Estimates, from a fitted model

For each compound: ML-estimated band gap [electron volts]; ML-estimated mean atomic volume [Å³]; ML-estimated ΔH_f [eV/atom]; ML-estimated high-frequency dielectric constant; ML-estimated Debye characteristic temperature [K]
Sn0.6B4Ge0.4S7 | 2.62 18.71 -0.50 6.1 330
Al0.25Ga0.75AgSe2 | 1.98 24.2 -0.57 6.7 202
AgCsF2 | 3.95 21.7 -2.0 2.51 160
Ba2Nd2GeS7 | 2.81 25.8 -2.0 5.5 257
Nd3Ag0.82SnS5.6Te1.4 | 1.84 24.5 -1.6 7.1 240
Ga1.65Cu0.8Se2.2 | 1.69 22.3 -0.63 7.7 262
Lu2BaO4 | 4.98 15.05 -3.6 3.94 359
Cs2PdCl2.59Br1.41 | 1.92 37.9 -1.6 2.67 123
Ba7Au3O9F5 | 2.59 17.99 -2.5 3.73 248
Sr2.25Ca0.75InSb3 | 0.57 32.7 -1.0 11.1 206
Yb0.25Ho0.75V2BiO8 | 2.66 13.78 -2.5 4.65 351
TcSr2NCl2O2.9S0.1 | 2.75 18.67 -2.2 3.64 263
CsY0.4Ce0.6ZnSe3 | 2.18 30.8 -1.7 4.62 178
LiNb0.4Ta0.6F6 (R-3) | 6.50 13.38 -3.3 2.15 268
Zr0.2Hf0.8Se2 | 1.04 24.9 -1.5 9.1 197
SrMn(CO3)2 | 4.98 11.85 -2.2 2.82 441
Li0.4Cu1.6ZnSnS4 | 1.58 20.1 -0.68 6.7 306
InCdKS3 (C2/c) | 2.79 26.9 -1.0 4.43 202
ScLiRb2F6 | 9.84 14.85 -3.6 2.11 350
HgCs2Ge3Se8 | 2.17 31.2 -0.64 5.5 145
Sr2Ni0.58Zn0.42TeO6 | 3.80 12.50 -2.3 3.73 393
Ga4Ba0.54Pb0.46S7 | 2.92 22.9 -1.1 5.6 267
InSbSe | 1.06 30.8 -0.40 8.7 163
Ti0.99Mg0.01O2 | 3.19 10.70 -3.3 6.1 759
La0.43Ca0.57MnO3 | 1.36 11.05 -2.7 6.3 538
PbCu2Rb2S4 | 1.23 24.7 -0.71 5.9 202
Co0.02Mn0.98Se2 | 1.52 21.9 -0.60 10.4 256
LaKSiS4 | 3.86 25.5 -1.7 4.73 241
RbKO (C2/m) | 2.70 23.0 -1.2 3.00 214
TaBa10P9S2N22 | 3.51 16.09 -1.2 4.56 381
Ga0.6Sb1.4Te0.015 | 0.52 28.7 -0.15 20.6 234
PrZn0.7Mg0.3AsO | 1.72 18.70 -2.0 8.7 321